Predictions of a model fitted to DFT for materials that may not exist:

ErAu in contact with 3C-SiC(001) by ML-r2SCAN -> interface energy 1.64 J/m²
S77As11Si8Sb4 glass by an ML model of a learned potential -> density 2.34 g/cm³